Estimated by a model fitted to DFT

- sapphire (aluminum oxide), defect pair of a Be substitutional on Al and a Si substitutional on Al (BeAl–SiAl): surrogate HSE06 hybrid DFT complex binding energy for neutral pair from neutral constituents (> 0 is attractive) 7.13 eV
- monoclinic HfO2 [P21/c], Nb on Hf's site next to Ti on Hf's site: ML-estimated HSE06 hybrid DFT complex binding energy for $\mathrm{Nb_{Hf}}$′ + $\mathrm{Ti_{Hf}}$′′ ⇌ ($\mathrm{Nb_{Hf}}$-$\mathrm{Ti_{Hf}}$)′′′ (> 0 is attractive) -0.35 eV